Surrogate-model predictions

Within ML-estimated HSE06, selenium interstitial migration in wurtzite aluminum nitride in P63mc (q = -2) is found to have a migration barrier of 1.31 eV.
Within ML-estimated HSE06, the vacancy-iron pair (VTi–FeSr) in tetragonal STO (remark: shallow levels aren't counted) is found to have a (-4/-3) defect level above the top of the valence band of 1.79 eV.
Hafnium-vacancy-assisted migration of hafnium-site indium in monoclinic hafnia in P21/c (q = -5) was studied in ML-predicted r²SCAN, where its migration barrier equals 2.34 eV.
Within surrogate HSE06, the vacancy-selenium pair (VGa–SeN) in wurtzite gallium(III) nitride is found to have a binding energy E_b for Se(N)⁺¹ + V(Ga)⁻² -> (Se(N)-V(Ga))⁻¹ (energy released on pairing) of 2.91 eV.